Machine-learning estimates, not calculations

* low quartz (SiO2), Sr in place of one Si atom next to a vacant Si site: ML-HSE06 stabilization energy of the pair in Sr_Si(-2) + v_Si(-2) → Sr_Si–v_Si(-4) 0.32 eV
* zinc-blende GaAs, nearest-neighbour configuration of Hf at a site normally held by Ga and Al occupying one Ga site: ML-predicted HSE06 binding energy with pair and constituents neutral -0.01 eV
* bixbyite In2O3, Al on the In sublattice directly beside Fe occupying one In site: ML-predicted HSE06 binding energy (positive if they attract) (Al_In(+1) + Fe_In(+1) → Al_In–Fe_In(+2)) -0.02 eV
* zircon, ZrSiO4, iodine at an oxygen site paired with a lithium atom at an interstitial site: surrogate HSE06 energy gain upon I_O(-1) + Li_i(+1) → I_O–Li_i(0) 1.05 eV
* rock-salt MgO, 1NN complex of substitutional Se on the O site with Na substituting for Mg: ML-estimated HSE06 binding energy (positive if they attract) (between neutral defects) 1.59 eV
* alpha-Al2O3 (space group R-3c), Sr on Al's site next to Zr on Al's site: ML-HSE06 neutral complex dissociation energy 5.77 eV
* monoclinic HfO2, nearest-neighbour configuration of a single Co interstitial and F at an interstitial site: estimated HSE06 binding energy (positive if they attract) (Co_i(+3) + F_i(-1) → Co_i–F_i(+2)) 1.16 eV
* 2H-MoS2 (space group P63/mmc), C_i interstitial next to a Cr_i interstitial: ML-estimated HSE06 binding energy (positive if they attract) (C_i(+1) + Cr_i(+1) → C_i–Cr_i(+2)) 0.96 eV
* hafnon, HfSiO4, complex of Ga in place of one Si atom and substitutional Mg on the Hf sublattice: surrogate HSE06 binding energy (positive if they attract) (between neutral defects) 0.79 eV
* wurtzite GaN (space group P63mc), extra, interstitial Ga atom paired with a H interstitial: ML-predicted HSE06 binding energy associated with Ga_i(+1) + H_i(+1) → Ga_i–H_i(+2) 1.2 eV
* zinc-blende SiGe (space group F-43m), tin at a silicon site paired with an O_i interstitial, an ordered alloy: ML-predicted HSE06 binding energy (positive if they attract) (Sn_Si(0) + O_i(0) → Sn_Si–O_i(0)) -0.04 eV
* cuprite Cu2O, substitutional Ca on the Cu site directly beside a single Na atom replacing Cu: ML-HSE06 neutral-state association energy 0.19 eV